Surrogate-model predictions

| Formula | Method | Remark | Result |
|---|---|---|---|
| cubic GaN(110) deposited on rhombohedral TlSbTe2(10-14) | ML-estimated r²SCAN+rVV10 | - | work of separation per unit area 1.1 J/m2 |
| cubic TiRu(111) deposited on cubic HoTl(100) | ML-estimated r²SCAN+rVV10 | - | work of separation per unit area 4 J/m2 |
| Pm-3n Mo3Si(100) on P63/mmc Pt2Si3(0001) | ML-estimated r²SCAN+rVV10 | - | work of separation per unit area 3.9 J/m2 |
| P-3c1 Mg4Nb2O9(0001) on C2/m MnPS3(001) | ML-estimated r²SCAN+rVV10 | - | work of separation per unit area 0.4 J/m2 |
| hexagonal Nb3Se4(10-10) deposited on tetragonal Ti5Se4(100) | ML-estimated r²SCAN+rVV10 | - | work of separation per unit area 1.6 J/m2 |
| hexagonal Ru(10-11) deposited on tetragonal LaOBr(001) | ML-estimated r²SCAN+rVV10 | this method failed a lab check: work of separation | work of separation per unit area 0.6 J/m2 |
| hexagonal Ta2GaC(0001) deposited on orthorhombic RuGa2(001) | ML-estimated r²SCAN+rVV10 | this method failed a lab check: work of separation | work of separation per unit area 4.6 J/m2 |
| cubic TiN(100) deposited on hexagonal Pd2Si(10-10) | ML-estimated r²SCAN+rVV10 | - | work of separation per unit area 2 J/m2 |
| Fd-3m LaRh2(110) on P63/mcm Ti5Si3(10-11) | ML-estimated r²SCAN+rVV10 | - | work of separation per unit area 4 J/m2 |
| orthorhombic GdAlO3(001) deposited on tetragonal PtS(101) | ML-estimated r²SCAN+rVV10 | - | work of separation per unit area 0.9 J/m2 |
| rock salt-structured KCl(110) with a CuAu(101) overlayer | ML-estimated r²SCAN+rVV10 | this method failed a lab check: a work of adhesion's change between two substrates | interface separation energy 0.5 J/m2 |
| cubic ZrRu(100) deposited on rhombohedral BaSiF6(10-10) | ML-estimated r²SCAN+rVV10 | this method failed a lab check: work of separation | work of separation per unit area 0.7 J/m2 |
| Ibam Ba2ZnSb2(010) on Fm-3m KCl(100) | ML-estimated r²SCAN+rVV10 | - | work of separation per unit area 0.3 J/m2 |
| Fm-3m Au(111) on I41/amd YPO4(110) | ML-estimated r²SCAN+rVV10 | this method failed a lab check: work of separation | work of separation per unit area 0.6 J/m2 |
| A15 Cr3Si(110) deposited on skutterudite IrSb3(110) | ML-estimated r²SCAN+rVV10 | this method failed a lab check: work of separation | work of separation per unit area 4.1 J/m2 |
| C15 ZrW2(110) deposited on hexagonal LaCu2(10-11) | ML-estimated r²SCAN+rVV10 | - | work of separation per unit area 3.2 J/m2 |
| hexagonal Ru2B3(10-10) deposited on tetragonal AgInS2(101) | ML-estimated r²SCAN+rVV10 | this method failed a lab check: work of separation | work of separation per unit area 1.8 J/m2 |
| P63/mmc V2AlC(0001) on Pnma CaTiO3(100) | ML-estimated r²SCAN+rVV10 | this method failed a lab check: work of separation | work of separation per unit area 2.6 J/m2 |
| P-4m2 InGaP2(112) [zincblende (110)] on Pm-3m CsPbF3(110) | ML-estimated r²SCAN+rVV10 | - | work of separation per unit area 0.6 J/m2 |
| P63/mmc Ta2AlC(0001) on Pm-3m PrCd(111) | ML-estimated r²SCAN+rVV10 | - | work of separation per unit area 3 J/m2 |
| tetragonal MnIr(112) deposited on cubic Dy2O3(110) | ML-estimated r²SCAN+rVV10 | this method failed a lab check: work of separation | work of separation per unit area 2.4 J/m2 |
| I4/m Nb5Te4(110) on I4/mmm Ba2PbO4(110) | ML-estimated r²SCAN+rVV10 | this method failed a lab check: work of separation | work of separation per unit area 1.9 J/m2 |
| orthorhombic Pt2Ge3(201) deposited on rhombohedral SrZrN2(10-14) | ML-estimated r²SCAN+rVV10 | this method failed a lab check: work of separation | work of separation per unit area 1.5 J/m2 |
| hexagonal SrAg5(0001) deposited on hexagonal Pt2B(0001) | ML-estimated r²SCAN+rVV10 | - | work of separation per unit area 2.9 J/m2 |